Estimated by a model fitted to DFT

{"formula": "P-6m2 WC(10-10) on Pm-3m YPd3(100)", "xc": "ML-predicted r2SCAN+rVV10", "work of separation [J/m²]": 4}
{"formula": "SnO2 (110) covered by Mo3Te4 (10-11)", "xc": "ML-predicted r2SCAN+rVV10", "remark": "this method failed a lab check: work of separation", "work of separation [J/m²]": 0.6}
{"formula": "Be (0001) covered by Hf5Te4 (110)", "xc": "ML-predicted r2SCAN+rVV10", "work of separation [J/m²]": 1.2}
{"formula": "ZrC (100) covered by TaO2 (100)", "xc": "ML-predicted r2SCAN+rVV10", "work of separation [J/m²]": 1.6}
{"formula": "Nb (110) covered by MoSi2 (101)", "xc": "ML-predicted r2SCAN+rVV10", "work of separation [J/m²]": 4.4}
{"formula": "Re (0001) on TiN (001)", "xc": "ML-predicted r2SCAN+rVV10", "remark": "this method has passed no lab check, and failed one on pairs that react", "work of separation [J/m²]": 2.4}
{"formula": "cubic SrZrO3 (110) covered by RbLuS2 (10-14)", "xc": "ML-predicted r2SCAN+rVV10", "work of separation [J/m²]": 0.8}
{"formula": "Ca3WO6 (001) covered by FeB (210)", "xc": "ML-predicted r2SCAN+rVV10", "remark": "this method failed a lab check: work of separation", "work of separation [J/m²]": 1.5}